# A fitted model's guesses for real and hypothetical materials (not calculations)

ML-DFT (r2SCAN) run on Mg-Pd-Sn compound Mg2Pd2Sn (P4/mbm) finished: plasma frequency = 5.84 eV
ML-DFT (r2SCAN) run on palladium barium telluride Pd2BaTe (P-6m2) finished: plasma frequency = 2.88 eV
ML-DFT (r2SCAN) run on yttrium rhodium tin silicide Y3Rh9Sn3Si2 (P-62m) finished: plasma frequency = 2.82 eV
ML-DFT (r2SCAN) run on ScNi2Cu4 (I4/mmm) finished: plasma frequency = 4.28 eV
ML-DFT (r2SCAN) run on Sr-Au-In compound Sr2Au7In2 (C2/m) finished: plasma frequency = 4.48 eV
ML-DFT (r2SCAN) run on Hf-Ca-Pd compound HfCaPd2 (P4/mmm) finished: plasma frequency = 5.23 eV
ML-r2SCAN+U run on thorium cobalt iridium oxide ThCo4Ir7O28 (P-1) finished: plasma frequency = 0.93 eV
ML-DFT (r2SCAN) run on La-Au-Al compound La3Au4Al2 (C2/m) finished: plasma frequency = 3.39 eV
ML-DFT (r2SCAN) run on LuMn2Fe9 (R-3m) finished: plasma frequency = 3.34 eV
ML-DFT (r2SCAN) run on V-Fe-Pt compound VFe2Pt3 (P4/mbm) finished: plasma frequency = 4.36 eV
ML-DFT (r2SCAN) run on Pd-Rh-Ir compound Pd2RhIr (R-3m) finished: plasma frequency = 7.04 eV
ML-DFT (r2SCAN) run on lanthanum hafnium nickel germanide La2Hf3Ni2Ge3 (P-43m) finished: plasma frequency = 2.12 eV
ML-DFT (r2SCAN) run on rhenium bismuth oxide Re2BiO6 (Cmmm) finished: plasma frequency = 3.56 eV
ML-DFT (r2SCAN) run on scandium iron germanide ScFeGe2 (P4/mmm) finished: plasma frequency = 3.63 eV
ML-DFT (r2SCAN) run on La-Ir-In-Al compound La2Ir4In3Al (P-4m2) finished: plasma frequency = 3.57 eV
ML-DFT (r2SCAN) run on V-Ni-Li compound V3Ni2Li3 (Immm) finished: plasma frequency = 2.56 eV
ML-DFT (r2SCAN) run on iron platinum silicide Fe3PtSi4 (Pm) finished: plasma frequency = 2.31 eV
ML-DFT (r2SCAN) run on ScBOs (Cmcm) finished: plasma frequency = 3.42 eV
ML-DFT (r2SCAN) run on Ti-W-Mn compound Ti3WMn2 (P4/mmm) finished: plasma frequency = 4.26 eV
ML-DFT (r2SCAN) run on Mn2ZnSe16I3 (Pmmm) finished: plasma frequency = 1.43 eV
ML-DFT (r2SCAN) run on CaNiBF2 (C2221) finished: plasma frequency = 2.64 eV
ML-DFT (r2SCAN) run on Mg14InGe (P4/mmm) finished: plasma frequency = 6.17 eV
ML-DFT (r2SCAN) run on Y3Au4Sn4 (Immm) finished: plasma frequency = 2.97 eV
ML-DFT (r2SCAN) run on Fe8Pt2W (C2/m) finished: plasma frequency = 3.90 eV
ML-r2SCAN+rVV10 run on titanium tin palladium selenide Ti10Sn2Pd3Se30 (C2/m) finished: plasma frequency = 0.88 eV
ML-DFT (r2SCAN) run on Ba-Zr-Sn compound Ba2Zr3Sn6 (P-62m) finished: plasma frequency = 1.86 eV
ML-DFT (r2SCAN) run on Nb3Ni4Ge4Mo3 (Immm) finished: plasma frequency = 2.16 eV
ML-DFT (r2SCAN) run on Er-Pt-Ga compound ErPt6Ga3 (R-3c) finished: plasma frequency = 3.40 eV
ML-r2SCAN+rVV10 run on manganese tin selenide Mn4SnSe8 (R-3m) finished: plasma frequency = 2.23 eV
ML-DFT (r2SCAN) run on yttrium titanium oxide YTi2O5 (Pmmn) finished: plasma frequency = 1.06 eV
ML-DFT (r2SCAN) run on vanadium nitride VN2 (C2/c) finished: plasma energy in r2SCAN = 2.16 eV
ML-r2SCAN+U+rVV10 run on MnICl4 (C2/c) finished: plasma frequency = 1.31 eV